tetragonal Ca5Al3 in I4/mcm, #140, Al and Ca on each other's sites, charge: 0; ML-r2SCAN; energy to exchange two nearby atoms 1.46 eV
tetragonal MnAu4Sn in P4/mmm, #123, Sn and Au on each other's sites, charge: 0; ML-r2SCAN; energy to exchange two nearby atoms 0.53 eV
rhombohedral LaCu2Si2 in R3c, #161, Cu and Si on each other's sites, charge: 0; ML-r2SCAN; energy to exchange two nearby atoms 0.82 eV
cubic Ni3ZnC in Pm-3m, #221, Ni and Zn on each other's sites, charge: 0; ML-r2SCAN; energy to exchange two nearby atoms 1.51 eV
portlandite Ca(OH)2, H and O on each other's sites, charge: 0; ML-r2SCAN+rVV10; energy to exchange two nearby atoms 4.62 eV
Hg3CdTe4 in P-43m, Cd and Hg on each other's sites, charge: 0; ML-r2SCAN+rVV10; energy to exchange two nearby atoms -0.01 eV
LiSr4Al3N6 in Im-3m, Sr and Li on each other's sites, charge: 0; ML-r2SCAN; energy to exchange two nearby atoms 2.10 eV
orthorhombic Sr2CaSb2 in Ibam, #72, Sr and Ca on each other's sites, charge: 0; ML-r2SCAN+rVV10; energy to exchange two nearby atoms 0.59 eV
cubic LaNdBaPb in F-43m, #216, Ba and Pb on each other's sites, charge: 0; ML-r2SCAN; energy to exchange two nearby atoms 1.04 eV
orthorhombic Ba2ZnO3 in Immm, #71, Ba and Zn on each other's sites, charge: 0; ML-r2SCAN; energy to exchange two nearby atoms 3.34 eV
orthorhombic Ag3Sn in Pmmn, #59, Sn and Ag on each other's sites, charge: 0; ML-r2SCAN; energy to exchange two nearby atoms 0.61 eV
orthorhombic Al4N3P in Pmm2, #25, N and Al on each other's sites, charge: 0; ML-r2SCAN+rVV10; energy to exchange two nearby atoms 11.35 eV